These calculated values have been blurred a little, so none is exact

Crystal	Symmetry	System	Method	Result
In0.5Ga0.5As, with In and Ga in alternate (001) planes (the real alloy is mostly random)	-	Li in interstitial configuration [+1]	approximate HSE06	migration barrier (within the (0 0 1) plane) 0.74 eV
MgO	Fm-3m	Mg-site Ga with an adjacent Mg vacancy in charge state -1, rock-salt	approximate r2SCAN	diffusion barrier (in all three dimensions) 1.71 eV
SnO	P4/nmm	iron migration by the interstitial mechanism, tetragonal, charge +1, unpaired electrons: 3	approximate r2SCAN	activation energy for migration (within the (0 0 1) plane) 0.59 eV